Q: What does ML-HSE give for ordered Ga₀.₂Al₀.₈N in P6₃mc?
A: The ε∞ is 4.33.